ML estimates for possibly hypothetical materials (not first-principles results).

## amorphous (SiO₂)₀.₆₅(ZnO)₀.₃₅
ML-r2SCAN with HSE06's shift results
remark: a learned potential made the glass; this method failed a lab check
predicted Tauc optical gap: 4.56 eV

## amorphous (Al₂O₃)₀.₅₅₈(La₂O₃)₀.₃₆₅(TiO₂)₀.₀₇₇
ML-r2SCAN with HSE06's shift results
remark: a learned potential made the glass; this method failed a lab check
predicted Tauc optical gap: 5.01 eV